Rough figures, taken from calculations and perturbed at random

[approximate HSE06] monoclinic HfO2, nearest-neighbour pair of Cu at an interstitial site and the Zr_Hf substitutional defect: CBM-referenced depth of ε(+3/+2) = 4.84 eV
[approximate HSE06] Hf0.5Zr0.5O2 in hafnia's polar orthorhombic form, with Hf and Zr in alternate (001) planes, fluorine substituting for oxygen paired with a hydrogen interstitial: charge transition level (0/-2) below the conduction band minimum = 0.81 eV